ML estimates for materials that may not exist.

ML-r2SCAN predicts that RaGdSi4N7 in P63mc (temperature: 300) has a mean lattice thermal conductivity with one isotope of each element at 300 K by the Boltzmann equation in r2SCAN of 9.6 W/(m K).
ML-r2SCAN+rVV10 predicts that Ag2HgSnTe2O2 in R3 has a bulk modulus of 47.9 GPa.
ML-r2SCAN with hybrid band edges gives amorphous Ga0.9Sr0.1O1.45 on GaSb (remark: a learned potential made the glass; this method failed a lab check) an electron barrier of 0.27 eV.
ML-r2SCAN gives MgO8Zn7 in P3m1, No. 156 a formation energy of -1.80 eV per atom.
an ML model of a dielectric-dependent hybrid + spin-orbit coupling predicts that β-Al1.5Ga0.5O3/β-Ga2O3 on β-AlIn0.25Ga0.75O3(001) (remark: this method failed a lab check) has an electron barrier from the first layer into the second of -1.32 eV.
ML-r2SCAN gives LaN2O4YZr2 in R-3, No. 148 a formation energy of -3.01 eV per atom.
an ML model of a learned potential predicts that a-Si0.51Y0.34Ti0.15O1.4N0.287 has a density of 3.69 g/cm³.
ML-r2SCAN predicts that Sr2Pt(H2O2)(CN)4 in P-4 has a shear modulus of 15.3 GPa.
ML-HSE06 gives the (001) face of sodium wolframate (Na2WO4) in Pnma, No. 62 (from the bulk band edges) an ionization energy of 7.83 eV.
ML-r2SCAN+rVV10 with HSE06 band edges predicts that C on the Se site (C_Se) in SeSnTe2Zn2 in Cmc21, No. 36 (remark: further charges may be stable) has a transition level above valence band (0/-1) of 0.11 eV.
ML-DD-RSH-CAM with spin-orbit coupling predicts that BaCaTe3Zn in P1, No. 1 has an estimated band gap of 2.23 eV.
ML-PBEsol predicts that the (100) face of AlCuLaZr in F-43m, No. 216 has a surface energy of 1.31 J/m².
ML-HSE06 gives AsBe3P in P-4, No. 81 an estimated band gap of 1.27 eV.
ML-r2SCAN+rVV10 gives As2NaTe2 in P21/m, No. 11 a shear modulus of 9.3 GPa.
ML-r2SCAN gives the (01-15) surface of Si2Ge2Sb in R-3m a work function of 4.65 eV.
ML-r2SCAN predicts that the FeLu–a-Al2O3 interface (remark: a learned potential made the glass; this method failed a lab check) has an effective work function of 3.40 eV.
ML-r2SCAN predicts that Si5Y in Pm, No. 6 has a phonon-limited resistivity at 300 K of 33.4 μΩ cm.
ML-r2SCAN+rVV10 gives the (101) surface of La4OCu3 in Pm a surface energy of 1.06 J/m².
ML-r2SCAN with HSE06's shift predicts that a-(Y2O3)0.277(Al2O3)0.262(HfO2)0.277(SiO2)0.185 (remark: a learned potential made the glass; this method failed a lab check) has an estimated Tauc gap of 5.87 eV.
ML-r2SCAN+D3 predicts that a-Ge23Si41Se25S11 (remark: a learned potential made the glass) has an estimated gap without tail states of 1.56 eV.
ML-r2SCAN+rVV10 gives GaSe3Y4 in Pm-3m, No. 221 a formation energy of -1.79 eV per atom.
ML-HSE06 predicts that As4B4HgS in I-4, No. 82 has an electronic permittivity of 10.6.
ML-r2SCAN and r2SCAN+rVV10 predicts that C10H6CaN4O4 in I41/amd, No. 141 has a static dielectric constant of 4.40.
ML-r2SCAN+rVV10 with HSE06 band edges gives 1L Bi2Te3 supported on Pd(100) (remark: this method failed a lab check) an electron barrier of -0.38 eV.